These calculated values have been blurred a little, so none is exact

monoclinic ZrO2, substitutional N on the O sublattice next to a vacancy on the O site
functional: approximate HSE06
binding energy (positive if they attract) (Fermi level at mid-gap): 0.56 eV

m-HfO2, Lu on Hf's site next to Ta on Hf's site
functional: approximate HSE06
transition level above valence band (+1/0): 0.34 eV

rhombohedral perovskite LaAlO3, Hf substituting for Al and one F atom in place of a host O atom side by side
functional: approximate HSE06
E(+2/+1) − E_VBM: 5.38 eV

WS2 [P63/mmc], Br migration by the interstitial mechanism, bulk 2H, charge -1
functional: approximate r2SCAN
remark: r2SCAN's barrier changed by -0.40 eV from the smaller supercell to the larger, so it may not be converged in the cell's size
migration energy (within the (0 0 1) plane): 1.51 eV

α-quartz GeO2 [P3121], complex of Hf replacing a Ge atom and P replacing a Ge atom
functional: approximate HSE06
neutral binding energy: -0.04 eV

β-Ga2O3, Be_Ga-Li_i complex
functional: approximate HSE06
binding energy (positive if they attract) (between neutral defects): 4.02 eV

HfSiO4 [I41/amd], first-neighbour pair formed by the H_i defect and one Si atom in place of a host Hf atom
functional: approximate HSE06
+2/+1 level, VBM-referenced: 0.35 eV

zinc-blende ZnSe, Cl on the Se site paired with a Se vacancy with charge +1
functional: approximate r2SCAN
energy barrier for diffusion (excluding formation) (in all three dimensions): 2.17 eV

alpha-quartz SiO2 [P3221], F on O's site next to a vacancy of O
functional: approximate HSE06
remark: F_O–v_O(+3) may not be converged
defect-pair binding energy for F_O(+1) + v_O(+2) → F_O–v_O(+3): -0.8 eV

wurtzite AlN, Be-on-Al substitution immediately neighbouring Ti at a site normally held by Al
functional: approximate HSE06
thermodynamic charge transition level (-1/-2) from the valence band: 6.05 eV

BN [P63/mmc], Zn in interstitial configuration carrying total charge +2, hexagonal
functional: approximate r2SCAN
diffusion barrier (within the (0 0 1) plane): 0.28 eV

Al2O3, interstitial Cu atoms in the +1 charge state, corundum
functional: approximate r2SCAN
diffusion barrier (within the (0 0 1) plane): 2.28 eV

germanium, In atom occupying a Ge site next to S substituting for Ge
functional: approximate HSE06
remark: a level of In_Ge–S_Ge(-1) may be missing
binding energy of the -1 complex: 1.34 eV

rock-salt MgO, Na on Mg's site next to Na on Mg's site
functional: approximate HSE06
transition level above valence band (-1/-2): 1.2 eV

GaP [F-43m], zinc migration by the interstitial mechanism, zinc-blende, charge +2
functional: approximate r2SCAN
migration barrier (in all three dimensions): 0.86 eV

Cu2O [Pn-3m], nearest-neighbor pair of a H_i interstitial and a N atom occupying an O site
functional: approximate HSE06
remark: the host may rearrange around H_i(-1)
binding energy at E_F = the conduction band's bottom: -0.19 eV